Crystal	Method	Remark	Volumetric mass density [g/cm³]
amorphous Ta<sub>0.55</sub>Pb<sub>0.24</sub>La<sub>0.21</sub>O<sub>1.93</sub>	ML-r²SCAN+rVV10	a learned potential made the glass	7.72
Co<sub>55</sub>Fe<sub>45</sub> glass	ML-r²SCAN	a learned potential made the glass	8.28
amorphous Ge<sub>36</sub>Sb<sub>27</sub>Se<sub>37</sub>	ML-r²SCAN+rVV10	a learned potential made the glass	5.21
amorphous Ga<sub>0.51</sub>In<sub>0.41</sub>Zn<sub>0.08</sub>O<sub>1.46</sub>	ML-r²SCAN+rVV10	a learned potential made the glass	6.01
Al<sub>8</sub>B<sub>6</sub>Fe<sub>86</sub> glass	ML-r²SCAN	a learned potential made the glass	7.16
amorphous Fe68Ni21Hf11	ML-r²SCAN	a learned potential made the glass	9.15
amorphous Si<sub>0.3</sub>La<sub>0.27</sub>Ta<sub>0.23</sub>W<sub>0.2</sub>O<sub>2.18</sub>	ML-r²SCAN+rVV10	a learned potential made the glass	5.59
B<sub>9</sub>Nb<sub>9</sub>Zr<sub>82</sub> glass	ML-r²SCAN	a learned potential made the glass	6.55
Cu<sub>70</sub>P<sub>9</sub>Zr<sub>21</sub> glass	ML-r²SCAN	a learned potential made the glass	7.85
amorphous Hf58Ta42 oxide	ML-r²SCAN+rVV10	a learned potential made the glass	8.76
amorphous Si71B17Ta12 oxide	ML-r²SCAN+rVV10	a learned potential made the glass	2.82
amorphous Te<sub>0.86</sub>Bi<sub>0.14</sub>O<sub>1.93</sub>	ML-r²SCAN+rVV10	a learned potential made the glass	6.02